Estimated by a model fitted to DFT

Calculations on the cubic YNi₂ (100)/tetragonal Ta₅Si₃ (211) interface with estimated r2SCAN+rVV10 yield a separation work of 3.77 J/m^2.
With estimated r2SCAN+rVV10, we obtain for the trigonal Ti₆O (0001)/trigonal Mg₄Nb₂O₉ (0001) interface (remark: this method failed a lab check: work of separation) a separation work of 2.92 J/m^2.
With estimated r2SCAN+rVV10, we obtain for the rhombohedral Bi₄Se₃ (0001)/cubic Rh (110) interface a separation work of 2.23 J/m^2.
With estimated r2SCAN+rVV10, we obtain for the rhombohedral RbTbS₂ (101̄4)/TiO₂ (100) (P4₂/mnm) interface a separation work of 0.66 J/m^2.
Calculations on the trigonal Tm₂O₂S (0001)/orthorhombic ZnO₂H₂ (010) interface with estimated r2SCAN+rVV10 yield a separation work of 1.2 J/m^2.
Calculations on the cubic ZrRu (100)/hexagonal NbSe₂ (0001) interface with estimated r2SCAN+rVV10 yield a separation work of 3.08 J/m^2.
With estimated r2SCAN+rVV10, we obtain for the hexagonal NbN (101̄2)/orthorhombic ScGe (111) interface a separation work of 2.93 J/m^2.
With estimated r2SCAN+rVV10, we obtain for the tetragonal MoSi₂ (110)/cubic LuIr₂ (111) interface a separation work of 4.57 J/m^2.
With estimated r2SCAN+rVV10, we obtain for P21/c LaTaO4(001) on P-3m1 SrMg2Bi2(10-11) a separation work of 0.99 J/m^2.
Calculations on Fm-3m Cu(100) on P4/nmm LiOH(001) with estimated r2SCAN+rVV10 (remark: this method failed a lab check: work of separation) yield a separation work of 0.36 J/m^2.
With estimated r2SCAN+rVV10, we obtain for the hexagonal Zr₅Al₃C (101̄1)/rhombohedral RbYS₂ (101̄4) interface (remark: this method failed a lab check: work of separation) a separation work of 1.2 J/m^2.
Calculations on the cubic TmTl (111)/tetragonal WSi₂ (110) interface with estimated r2SCAN+rVV10 yield a separation work of 2.66 J/m^2.
Calculations on the orthorhombic BaAg₂ (011)/trigonal Er₂O₂Se (011̄1) interface with estimated r2SCAN+rVV10 (remark: this method failed a lab check: work of separation) yield a separation work of 0.91 J/m^2.
Calculations on the hexagonal NbGe₂ (0001)/hexagonal Mg (0001) interface with estimated r2SCAN+rVV10 yield a separation work of 1.92 J/m^2.
Calculations on the rhombohedral PdCoO₂ (011̄2)/cubic CrN (100) interface with estimated r2SCAN+rVV10 (remark: this method failed a lab check: work of separation) yield a separation work of 2.86 J/m^2.
With estimated r2SCAN+rVV10, we obtain for the tetragonal AlGaAs₂ (100) [zincblende (110)]/cubic NiO (100) interface a separation work of 0.93 J/m^2.
With estimated r2SCAN+rVV10, we obtain for the cubic ErMg (100)/tetragonal K₂PdCl₄ (111) interface (remark: this method failed a lab check: work of separation) a separation work of 2.81 J/m^2.
Calculations on the hexagonal YCu₅ (101̄0)/hexagonal Nb₂GaC (0001) interface with estimated r2SCAN+rVV10 yield a separation work of 3.63 J/m^2.
With estimated r2SCAN+rVV10, we obtain for the tetragonal ZnF₂ (110)/cubic RbCl (110) interface a separation work of 0.59 J/m^2.
Calculations on P31c Si3N4(10-10) on I4mm BaSrTi2O6(100) [perovskite (110)] with estimated r2SCAN+rVV10 yield a separation work of 2.42 J/m^2.
With estimated r2SCAN+rVV10, we obtain for P-62m SrAs(10-10) on Pbcn Rh2S3(001) a separation work of 2.3 J/m^2.
With estimated r2SCAN+rVV10, we obtain for the cubic Mo (100)/orthorhombic Ba₅Sb₄ (100) interface (remark: this method failed a lab check: work of separation) a separation work of 2.12 J/m^2.
Calculations on the tetragonal Hf₃Te₂ (001)/tetragonal Hf₅Te₄ (100) interface with estimated r2SCAN+rVV10 yield a separation work of 0.39 J/m^2.
With estimated r2SCAN+rVV10, we obtain for the hexagonal YGa₂ (0001)/TiSi₂ (001) (Fddd) interface a separation work of 2.51 J/m^2.
With estimated r2SCAN+rVV10, we obtain for the rhombohedral B₆O (011̄2)/tetragonal BaO₂ (001) interface a separation work of 3.2 J/m^2.
Calculations on the rhombohedral BaGeF₆ (101̄0)/tetragonal Ba₂OTe (001) interface with estimated r2SCAN+rVV10 yield a separation work of 0.33 J/m^2.
With estimated r2SCAN+rVV10, we obtain for the hexagonal CrSb (0001)/tetragonal CuAl₂ (110) interface a separation work of 2.28 J/m^2.
With estimated r2SCAN+rVV10, we obtain for a film of V (110) on MoSi₂ (110) (remark: this method has passed no lab check, and failed one on pairs that react) an ideal work of separation (W_sep) of 4.9 J/m^2.
With estimated r2SCAN+rVV10, we obtain for a film of Na (110) on rutile-structured TiO₂ (100) (remark: this method failed a lab check: a work of adhesion's change between two substrates) an ideal work of separation (W_sep) of 1.15 J/m^2.
With estimated r2SCAN+rVV10, we obtain for the cubic CuCl (100)/SiO₂ (001) (P4₃2₁2) interface a separation work of 1.98 J/m^2.
With estimated r2SCAN+rVV10, we obtain for a film of Rh (001) on baddeleyite-structured ZrO₂ (1̄11) (remark: this method failed a lab check: a work of adhesion's change between two substrates) an ideal work of separation (W_sep) of 1.64 J/m^2.
Calculations on the rhombohedral CuGaO₂ (011̄2)/rhombohedral Sb₂Te₂Se (0001) interface with estimated r2SCAN+rVV10 yield a separation work of 0.4 J/m^2.